Machine-learning estimates, not calculations

Q: What does ML-predicted r2SCAN give for Mo interstitial with charge +6 in monoclinic ZrO2?
A: The energy barrier for diffusion (excluding formation) is 2.23 eV.